The numbers that follow are not calculations or measurements: all are machine-learned estimates of what the specified method would give. Some random noise has been added.

In the surrogate HSE06 description of Mo_{i}–Ca_{Si} in 4H-carborundum, the E_bind (energy released on pairing) for neutral defects is 3.6 eV.
Our surrogate r²SCAN estimate of the segregation energy (minimum dopant energy over interface sites minus its energy within the semiconductor) for an interface between Ti₃Au (relaxed from COD 1510314) and Ge (110) containing the Ta_i defect (remark: an idealized interface) is -3.67 eV.
Our surrogate HSE06 estimate of the binding energy (positive if they attract) (between neutral defects) for a defect pair of substitutional Sn on the Ge site and a Ni interstitial defect in zinc-blende SiGe (chemically ordered alloy) is 0.3 eV.
The short answer is that the surrogate HSE06 binding energy Eb (positive if bound) for neutral defects for a fluorine interstitial defect paired with a copper interstitial defect in α-quartz germanium dioxide (P3_121) is 3.9 eV.
Applied to an overlayer of Au (111) on CuAl2-structured Ta₂Si (112) with 1.1e15 atoms/cm² of Cl at the buried interface (remark: this method has passed no lab check, and failed one on pairs that react), surrogate r2SCAN+rVV10 gives the relaxed interfacial work of separation as 0.8 J/m2.
Density functional theory with surrogate HSE06 puts the total vacancy-dopant binding energy for the Sn3SV complex in Ge (remark: all defects neutral) at 4.0 eV.
Based on surrogate r²SCAN, the interface segregation energy (referenced to the dopant inside the semiconductor, negative if the best interface site attracts it) for the RhSi/Si (110) heterointerface hosting the Te_Si substitutional defect (remark: an idealized interface) is estimated at -1.8 eV.
System: interstitial lithium paired with an iron-for-titanium substitution in tetragonal O<sub>3</sub>SrTi; functional: surrogate HSE06; binding energy of the complex (> 0 is attractive) for neutral pair from neutral constituents: 3.4 eV.
System: molybdenum disilicide-structured WSi₂ (001) covered first with a sheet density of 1.1e15 O atoms per cm² and then with CuZn (110) (remark: this method has passed no lab check, and failed one on pairs that react); functional: surrogate r2SCAN+rVV10; relaxed adhesion energy (work per area to split the interface, minimized over which surface keeps the impurity): 1.3 J/m2.
For substitutional Ge on the Si site at the buried interface of Pt₂Ge-covered Si (111) (remark: an idealized interface), surrogate r²SCAN gives the dopant segregation energy as 0.3 eV.
The E_bind for neutral defects (energy released on pairing) for the F–Nb complex (Fᵢ–Nbᵢ) in zinc blende SiGe (F4̄3m, cubic, ordered alloy), according to surrogate HSE06, is about 1.16 eV.
The entry for CoAl (110) deposited over 12.8 atoms/nm² of Al on ZrO₂ (-111) (baddeleyite type) (remark: this method failed a lab check: a work of adhesion's change between two substrates) records the surrogate r2SCAN+rVV10 relaxed film-substrate work of separation as 1.2 J/m2.
Method: surrogate HSE06; property: binding energy (neutral pair from neutral constituents, isolated defects minus complex); structure: the Sb$_{\mathrm{O}}$-F$_{\mathrm{O}}$ associate in ZnO; value: 1.2 eV.
For the E_bind for neutral defects (positive if bound) of Mn at a substitutional site next to the Cu interstitial in Ge, surrogate HSE06 yields about 1.9 eV.
For Fe (110) on Zr-ended aluminium diboride-structured ZrB₂ (0001) with 0.56 ML of Mn where the two meet (remark: not checked against measurements), the relaxed work of separation (cost per unit area of detaching the film, with the impurity on the more favourable face) expected from surrogate r²SCAN is about 4.6 J/m2.
The value we adopt for the surrogate r²SCAN interfacial segregation energy of the Na interstitial placed at the Mo-on-Si (111) interface (remark: an idealized interface) is -1.3 eV.
